# Predictions of a model fitted to DFT for real and hypothetical materials

[ML-r²SCAN+rVV10] LiAl13Cu2Te3 (Pm): shear modulus = 26.5 GPa
[ML-r²SCAN on a learned potential's paths] CsTh2N2 (I4/mmm, no. 139), nitrogen vacancy migration, path: the easiest: migration barrier = 1.77 eV
[ML-r²SCAN+rVV10] ZnSn2As2Se7 (P21/m), (10-1) surface: surface energy = 0.25 J/m2
[ML-r2SCAN] La4GeSe3 (I4/mmm, no. 139): phonon-limited resistivity at 300 K = 25.9 μΩ cm